Output of a DFT surrogate for known or invented materials

crystal; functional; remark; ideal work of separation [J m-2]
cubic Li2S(111) grown on rhombohedral KSmS2(10-14); ML-r²SCAN+rVV10; this method failed a lab check; 0.58
orthorhombic HfSi(001) grown on β-BiF3(101); ML-r²SCAN+rVV10; this method failed a lab check; 1.62
cubic SrSe(100) grown on tetragonal Pd4Se(100), coincidence cell 3; ML-r²SCAN+rVV10; this method failed a lab check; 1.67
rhombohedral KLuS2(0001) grown on orthorhombic Ba2PdF6(100); ML-r²SCAN+rVV10; this method failed a lab check; 0.56
hexagonal MoTe2(0001) grown on tetragonal Mo2N(001); ML-r²SCAN+rVV10; this method failed a lab check; 1.26
hexagonal BaAgSb(10-10) grown on β-Ta2N(10-10); ML-r²SCAN+rVV10; this method failed a lab check; 1.73
3C-Ag(100) grown on tetragonal Cu2CdSiTe4(001); ML-r²SCAN+rVV10; this method failed a lab check; 1.00
monoclinic TaAs2(100) grown on α-GaGeTe(0001); ML-r²SCAN+rVV10; this method failed a lab check; 0.40
ReO3-type ScF3(100) grown on tetragonal NaMgAs(001); ML-r²SCAN+rVV10; this method failed a lab check; 0.35
hexagonal C(0001) grown on H-phase Ti2AlN(0001), coincidence cell 3; ML-r²SCAN+rVV10; this method failed a lab check; 1.99
R-3c AlF3(10-14) on P-6m2 NbN(10-10); ML-r²SCAN+rVV10; this method failed a lab check; 0.93
β-Ta2N(11-2-1) grown on tetragonal MgF2(100); ML-r²SCAN+rVV10; this method failed a lab check; 1.00